Predictions of a model fitted to DFT for materials that may not exist.

ML-HSE06 run on DySc2O4I (P4/mmm) (remark: 4f levels left out) finished: predicted band gap = 3.6 eV
ML-r²SCAN run on zinc tellurite (Pbca, No. 61) finished: electronic permittivity = 4.0